Q: What does ML-r2SCAN+rVV10 give for Ba2(NO3)(OH)3 (P-62m, hexagonal)?
A: The bulk modulus is 47.5 GPa.

Task: estimate the ML-r2SCAN, quasi-harmonic to first order result for Nd2Pd2O7 (Fd-3m).
Answer: mean linear thermal expansion at 300 K by r2SCAN 7.3 10⁻⁶/K

Task: estimate the ML-r2SCAN result for ScVO (Cm, monoclinic).
Answer: formation energy -2.07 eV per atom

Task: estimate the ML-r2SCAN+rVV10 with HSE06 band edges result for R-3m B6As(0001) on Fdd2 Sr3P4(110).
Answer: valence offset (film less substrate) -1.25 eV

Task: estimate the ML-HSE06 with spin–orbit coupling result for the junction between In0.4375Al0.375Ga0.1875P and AlSb0.125As0.875, coherently strained to (001)-oriented In0.625Al0.375As (remark: this method failed a lab check).
Answer: hole barrier from the first layer into the second -0.20 eV

Task: estimate the ML-r2SCAN result for Mg22CuPd7Pt35 (P1, triclinic).
Answer: formation energy -0.70 eV per atom

Task: estimate the ML-r2SCAN result for the amorphous SiO2/HfO2 interface with 10.9×10¹⁴ germanium atoms per cm² added as an oxide layer (remark: a learned potential made the glass; this method failed a lab check; the HfO2 is largely crystalline).
Answer: threshold shift -0.060 V

Task: estimate the ML-r2SCAN with HSE06's shift result for amorphous La75Se25 oxide (remark: a learned potential made the glass; this method failed a lab check).
Answer: estimated Tauc gap 4.42 eV

Q: What does ML-BEEF-vdW, on RPBE's structures give for the (110) surface of HfW3 (Fm-3m, cubic)?
A: The adsorption energy of H by BEEF-vdW is -0.86 eV.

Q: What does ML-r2SCAN with HSE06 band edges give for Sc5Pb3/SiGe(100) (remark: this method failed a lab check)?
A: The electron barrier is 0.31 eV.

Task: estimate the ML-r2SCAN+rVV10 with HSE06 band edges result for single-layer MoSe2 contacted by Mg(0001) (remark: this method failed a lab check).
Answer: electron barrier 0.54 eV

Q: What does an ML model of a learned potential give for amorphous Ge17Ga7Se62Te14?
A: The density is 4.37 g/cm³.

Q: What does ML-r2SCAN+rVV10 give for hexagonal Re(10-11)/hexagonal Zr(0001) (remark: this method failed a lab check)?
A: The work of separation is 5.21 J/m².

Q: What does ML-r2SCAN give for the (110) surface of ZrNi4P2 (P42/mnm, tetragonal)?
A: The work function is 4.34 eV.

Task: estimate the ML-r2SCAN+rVV10 result for cubic CaS(100)/tetragonal Cu2HgGeS4(001) (remark: this method failed a lab check).
Answer: work of separation 0.71 J/m²

Task: estimate the ML-r2SCAN result for the (131) surface of Ba3Sn4Ge2 (C2/m, monoclinic).
Answer: surface energy 0.48 J/m²